Estimated by a model fitted to DFT

Q: What does ML-predicted HSE06 hybrid DFT give for the F_i–N_i complex in tetragonal germanium oxide (remark: shallow levels aren't counted)?
A: The donor level (+/0) below Ec is 2.26 eV.